ML estimates for materials that may not exist:

We ran ML-HSE06 on H at an interstitial site (H_i) in O3 W1 [P-1, no. 2] (remark: further charges may be stable) and found that its transition level above valence band (+1/0) is 2.98 eV.
When the Hg0.4375Cd0.5625S/In0.4375Al0.5625As heterojunction, coherently strained to (001)-oriented CdSe is calculated with ML-HSE06 + SOC (remark: this method failed a lab check), the electron barrier from the first layer into the second is 0.83 eV.